Learned estimates of DFT results for real and hypothetical materials (not simulated directly):

When Cu(001) on a rutile-structured SnO2(110) substrate is calculated with ML-r²SCAN+rVV10 with HSE06 band edges, the Φ_Bn is -0.17 eV. We ran ML-r2SCAN meta-GGA on amorphous SiO2/HfO2 with an oxide layer of 75% In and 25% Cs (remark: a learned potential made the glass; this method failed a lab check; the HfO2 is largely crystalline) and found that its V_th shift is -0.736 V.